Task: estimate the ML-r2SCAN result for amorphous Fe0.76Cr0.11Ca0.08Si0.05 (remark: a learned potential made the glass).
Answer: formation energy 0.2 eV/atom

Task: estimate the ML-r2SCAN+rVV10 result for amorphous N62Sr28Si10 oxide (remark: a learned potential made the glass).
Answer: formation energy -1.9 eV/atom

Q: What does ML-r2SCAN+rVV10 give for amorphous Si0.52Al0.32Ga0.1Ge0.06O1.79 (remark: a learned potential made the glass)?
A: The formation energy is -2.8 eV/atom.

Task: estimate the ML-r2SCAN+rVV10 result for amorphous Nb0.4Ti0.28Hf0.23Si0.09O2.2 (remark: a learned potential made the glass).
Answer: formation energy -3.2 eV/atom